Estimates, from a fitted model

# ML-estimated bulk modulus [gigapascals]; ML-estimated highest Raman-active frequency [cm⁻¹]; ML-estimated characteristic Debye temperature [K]
Pt<sub>8</sub>Ag<sub>5</sub> is 205 195 258
GdYO3 is 144 619 438
Au<sub>0.2</sub>Pd<sub>0.8</sub>Te<sub>2</sub> (P-3m1) is 62 183 204
Mg<sub>3</sub>B is 57 561 497
LaFeS<sub>3</sub> is 75 361 295
Cr<sub>2</sub>GeS<sub>4</sub> is 65 385 356
YbO<sub>2</sub> (ytterbium dioxide) is 177 635 399
GdVCo<sub>11</sub> is 163 347 392
Fe<sub>2.3</sub>Ti<sub>0.7</sub>O<sub>4</sub> is 157 686 494
SmYO3 is 150 615 446
CrSF is 42.5 467 385
Dy4MgSn is 53 202 216
Si<sub>0.1</sub>Br<sub>0.67</sub>N<sub>0.9</sub> is 9.3 1685 139
Mo<sub>3</sub>Sb<sub>6.2</sub>Te<sub>0.8</sub> (Im-3m) is 113 270 281
Ba<sub>0.2</sub>Eu<sub>0.8</sub> is 10.9 93.6 114
Mn(BrO<sub>3</sub>)<sub>2</sub> (P2<sub>1</sub>) is 20.4 903 245
PrBi2 is 56 120 156
Sr0.01Ba0.99LaCrO4 is 120 658 421
Fe<sub>3</sub>P<sub>0.45</sub>Se<sub>0.55</sub> is 129 402 337
Zr<sub>5</sub>B<sub>6</sub> is 188 689 661
Pd<sub>0.81</sub>Te<sub>2</sub>Au<sub>0.19</sub> is 63 184 205
YbPO<sub>3</sub> is 107 941 395
In<sub>1.75</sub>Bi<sub>0.25</sub>S<sub>3</sub> is 49.4 345 238
Er<sub>2</sub>Si<sub>4</sub>N<sub>6</sub>Ge is 141 919 570